Learned estimates of DFT results for materials that may not exist (not calculations)

Calculations on Be3 Hg1 Te4 in P-43m with ML-r2SCAN and r2SCAN+rVV10 yield a high-frequency dielectric constant of 8.1.
With ML-r2SCAN meta-GGA, we obtain for Sn3Ti on amorphous SiO2 (remark: a learned potential made the glass) an unrelaxed work of adhesion of 0.09 J m⁻².